{"formula": "β-Al0.75In0.5Ga0.75O3/β-Al1.5Ga0.5O3 on β-Ga2O3(001)", "xc": "an ML model of a dielectric-dependent hybrid + SOC", "remark": "this method failed a lab check", "conduction band offset of β-Al1.5Ga0.5O3 with respect to β-Al0.75In0.5Ga0.75O3 [eV]": 1.20}
{"formula": "NaTaO3/PbSnO3 on SrTiO3(001)", "xc": "an ML model of a dielectric-dependent hybrid + SOC", "remark": "this method failed a lab check", "conduction band offset of PbSnO3 with respect to NaTaO3 [eV]": -0.35}
{"formula": "CaGeO3/SrTi0.75Sn0.25O3 heterojunction on LaAl0.5Ga0.5O3(001)", "xc": "an ML model of a dielectric-dependent hybrid + SOC", "remark": "this method failed a lab check", "conduction band offset of SrSn0.25Ti0.75O3 with respect to CaGeO3 [eV]": -0.04}
{"formula": "AgTaO3/PbZrO3 on SrTiO3(001)", "xc": "an ML model of a dielectric-dependent hybrid + SOC", "remark": "this method failed a lab check", "conduction band offset of PbZrO3 with respect to AgTaO3 [eV]": 0.25}
{"formula": "Ba0.5Sr0.5ZrO3/Ba0.5Pb0.5HfO3 on LaLuO3(001)", "xc": "an ML model of a dielectric-dependent hybrid + SOC", "remark": "this method failed a lab check", "conduction band offset of Ba0.5Pb0.5HfO3 with respect to Ba0.5Sr0.5ZrO3 [eV]": -0.45}
{"formula": "PbTiO3/Pb0.5Ca0.5SnO3 heterojunction on AgTaO3(001)", "xc": "an ML model of a dielectric-dependent hybrid + SOC", "remark": "this method failed a lab check", "conduction band offset of Ca0.5Pb0.5SnO3 with respect to PbTiO3 [eV]": 0.81}
{"formula": "SrZrO3/LaInO3 heterojunction on NaTaO3(001)", "xc": "an ML model of a dielectric-dependent hybrid + SOC", "remark": "this method failed a lab check", "conduction band offset of LaInO3 with respect to SrZrO3 [eV]": -0.17}
{"formula": "SrTi0.5Zr0.5O3/SrZrO3 heterojunction on BaTiO3(001)", "xc": "an ML model of a dielectric-dependent hybrid + SOC", "remark": "this method failed a lab check", "conduction band offset of SrZrO3 with respect to SrZr0.5Ti0.5O3 [eV]": 0.98}